Estimated by a model fitted to DFT

| crystal | space group | system | functional | result |
|---|---|---|---|---|
| wurtzite GaN | - | Zr_Ga-F_i complex | ML-estimated HSE06 | complex binding energy with E_F at the conduction band's bottom 1.04 eV |
| HfO2 | P21/c | P_O–V_O pair, q = +1, monoclinic | ML-predicted r2SCAN | migration barrier 2.57 eV |